Rough figures, taken from calculations and perturbed at random

formula, space group, case, method, remark, result
alpha-quartz SiO2, "P3221, trigonal", defect pair of a phosphorus-on-silicon substitution and a tin-on-silicon substitution (PSi–SnSi), approximate HSE06, -, binding energy of the complex (> 0 is attractive) for neutral defects 1.83 eV
HfZrO4, Pc, "Sc on Hf's site next to Y on Hf's site, an ordered alloy", approximate HSE06, -, binding energy of the complex (> 0 is attractive) for neutral defects 0.81 eV
monoclinic ZrO2, -, defect pair of a niobium-on-zirconium substitution and an yttrium-on-zirconium substitution (NbZr–YZr), approximate HSE06, -, binding energy of the complex (> 0 is attractive) for Nb_Zr[0] + Y_Zr[1−] → (Nb_Zr–Y_Zr)[1−] -0.16 eV
GaN, -, defect pair of a beryllium-on-gallium substitution and a fluorine-on-nitrogen substitution (BeGa–FN), approximate HSE06, -, binding energy of the complex (> 0 is attractive) for Be_Ga[1−] + F_N[0] → (Be_Ga–F_N)[1−] 0.9 eV
Si, -, defect pair of a substitutional aluminum atom and a lithium interstitial defect (Al_Si–Li_i), approximate HSE06, -, binding energy of the complex (> 0 is attractive) for Al_Si[1−] + Li_i[1+] → (Al_Si–Li_i)[0] 0.74 eV
C, "Fd-3m, cubic", defect pair of a substitutional phosphorus atom and a substitutional sulfur atom (PC–SC), approximate HSE06, P_C–S_C(+3) may not be converged, binding energy of the complex (> 0 is attractive) for P_C[1+] + S_C[2+] → (P_C–S_C)[3+] -3.48 eV
monoclinic Ga2O3, -, defect pair of a chlorine-on-oxygen substitution and a nitrogen-on-oxygen substitution (ClO–NO), approximate HSE06, -, binding energy of the complex (> 0 is attractive) for Cl_O[1+] + N_O[1+] → (Cl_O–N_O)[2+] -0.13 eV
zinc-blende CdTe, F-43m, Na on Cd's site next to P on Te's site, approximate HSE06, the host may rearrange around Na_Cd–P_Te(+2); the host may rearrange around P_Te(+1), binding energy of the complex (> 0 is attractive) for Na_Cd[1−] + P_Te[1+] + 2 h⁺ → (Na_Cd–P_Te)[2+] 0.91 eV
zincblende Si0.5Ge0.5, -, "defect pair of an arsenic-on-silicon substitution and a germanium vacancy (AsSi–VGe), compositionally ordered alloy", approximate HSE06, As_Si–v_Ge(-2) can rearrange into a lower defect; v_Ge(-3) can rearrange into a lower defect, binding energy of the complex (> 0 is attractive) for As_Si[1+] + V_Ge[3−] → (As_Si–V_Ge)[2−] 1.69 eV
MgO, -, defect pair of a nitrogen-on-oxygen substitution and a magnesium vacancy (NO–VMg), approximate HSE06, N_O–v_Mg can rearrange into a lower defect, binding energy of the complex (> 0 is attractive) for N_O[1−] + V_Mg[2−] → (N_O–V_Mg)[3−] -1.51 eV
α-Al2O3, "R-3c, rhombohedral", defect pair of a hafnium-on-aluminum substitution and a zirconium-on-aluminum substitution (HfAl–ZrAl), approximate HSE06, -, binding energy of the complex (> 0 is attractive) for Hf_Al[0] + Zr_Al[1−] → (Hf_Al–Zr_Al)[1−] 1.69 eV
ZnTe, -, defect pair of a nitrogen-on-tellurium substitution and a tellurium vacancy (NTe–VTe), approximate HSE06, N_Te–v_Te can rearrange into a lower defect; v_Te can rearrange into a lower defect, binding energy of the complex (> 0 is attractive) for N_Te[1−] + V_Te[2+] → (N_Te–V_Te)[1+] 1.08 eV
h-BN, -, defect pair of an aluminum-on-boron substitution and a nitrogen vacancy (AlB–VN), approximate HSE06, -, binding energy of the complex (> 0 is attractive) for Al_B[0] + V_N[0] → (Al_B–V_N)[0] 3.37 eV
bixbyite In2O3, -, defect pair of a gallium-on-indium substitution and a zirconium-on-indium substitution (GaIn–ZrIn), approximate HSE06, -, binding energy of the complex (> 0 is attractive) for Ga_In[0] + Zr_In[1+] → (Ga_In–Zr_In)[1+] -0.4 eV
m-HfO2, -, defect pair of an indium-on-hafnium substitution and a strontium-on-hafnium substitution (InHf–SrHf), approximate HSE06, the host may rearrange around In_Hf–Sr_Hf(0); the host may rearrange around Sr_Hf(0), binding energy of the complex (> 0 is attractive) for neutral defects 0.99 eV
CuAu-I ordered In0.5Ga0.5As, -, "defect pair of a silicon-on-gallium substitution and a silicon-on-gallium substitution (SiGa–SiGa), compositionally ordered alloy", approximate HSE06, Si_Ga–Si_Ga(+2) can rearrange into a lower defect, binding energy of the complex (> 0 is attractive) for neutral defects -0.22 eV